This document contains no calculations or measurements, only machine-learned estimates of what each named method would give. Some random noise has been added.

Turning to an In substitutional adjacent to a Sr substitutional in diamond-cubic Ge (Fd-3m, No. 227), the ML-predicted HSE06 E<sub>bind</sub> (neutral defects, isolated defects minus complex) amounts to 0.7 eV.
The short answer is that the ML-predicted HSE06 Eb (positive means attraction) for neutral pair from neutral constituents for a defect pair of a Na atom occupying an In lattice site and F at an interstitial site (Na_In–F_i) in CuAu-I ordered In0.5Ga0.5As (P-4m2, tetragonal, chemically ordered alloy) is about 0.8 eV.
For the niobium–tantalum complex (Nb_Ge–Ta_i) in zinc blende SiGe (F-43m, No. 216, an ordered alloy), ML-predicted HSE06 gives the binding energy of the complex for neutral defects (positive = bound) as 1.6 eV.
When the molybdenum-palladium pair (Mo<sub>In</sub>–Pd<sub>i</sub>) in bixbyite In<sub>2</sub>O<sub>3</sub> (Ia-3) is treated with ML-predicted HSE06, the association energy (energy released on pairing) for neutral defects is 0.1 eV.
The short answer is that the ML-predicted HSE06 E<sub>b</sub> (positive if bound) for neutral defects for a Cu–Mn defect pair (Cu<sub>i</sub>–Mn<sub>i</sub>) in Ge (germanium) is 0.66 eV.
For the relaxed work of adhesion of NiAl(110) on VC(001) with 9.1 atoms/nm² of nitrogen between them (remark: not checked against measurements), ML-predicted r²SCAN yields 0.7 J/m².
The ML-predicted HSE06 value of the binding energy of the complex for neutral pair from neutral constituents (positive if bound) for the La–Al complex (LaGe–AlGe) in rutile germanium dioxide is 0.48 eV.
For a V_In-Sr_Zn pair in InGaZnO₄ (P2/m, ordered alloy), the association energy for neutral pair from neutral constituents (positive means attraction) at the ML-predicted HSE06 level of theory is 0.03 eV.
When TiAl(101) bonded to YF3(010) with 0.62 ML of titanium in between (remark: not checked against measurements) is treated with ML-predicted r²SCAN, the interfacial work of separation is about 0.99 J/m².
The ML-predicted r²SCAN prediction for the interface segregation energy (referenced to the dopant inside the semiconductor, negative if the best interface site attracts it) of phosphorus on a host lattice site at the interface of SiGe(001) with an overlayer of SiO1.22N0.52 (remark: an idealized interface; a learned potential made the glass) is -0.98 eV.
Within ML-predicted HSE06, the association energy (positive = bound) for neutral defects for interstitial Mo next to interstitial Pd in diamond cubic Si (Fd-3m) comes to 0.7 eV.
At the ML-predicted r²SCAN level, the minimum segregation energy (interface minus semiconductor interior, at the most favourable site) for an interface between La0.6Al0.4O1.5 and Ge(001) containing the zirconium interstitial (remark: an idealized interface; a learned potential made the glass) is -7.0 eV.
The predicted binding energy (positive if they attract) (between neutral defects) for O on C's site next to interstitial Zr in C (Fd-3m), using ML-predicted HSE06, is about 7.9 eV.
When an interstitial hafnium atom in the interfacial region of Y3Au2/Si(001) (remark: an idealized interface) is treated with ML-predicted r²SCAN, the segregation energy (energy change on moving the dopant from inside the semiconductor to its most stable interface site) is about -3.1 eV.
Note on the cobalt interstitial placed at the Zr-on-Si(111) interface (remark: an idealized interface): segregation energy (energy change on moving the dopant from inside the semiconductor to its most stable interface site) with ML-predicted r²SCAN is about -2.17 eV.
For the Cr_Hf–Sc_Hf center in o-hafnium oxide (No. 29), ML-predicted HSE06 gives the binding energy of the complex for neutral defects (energy cost of separating the pair) as about 1.1 eV.
Our ML-predicted r²SCAN estimate of the work of adhesion (energy per area to part the interface into relaxed surfaces, leaving the impurity where the energy is lower) for the Sc(0001)/B-terminated ZrB2(0001) boundary decorated with 1.14 ML of chlorine (remark: not checked against measurements) is 0.14 J/m².
What does ML-predicted HSE06 give for the binding energy Eb for neutral defects (energy released on pairing) of Cl on Sb's site next to Zn on Ga's site in zinc-blende GaSb (F-43m)? 1.36 eV.
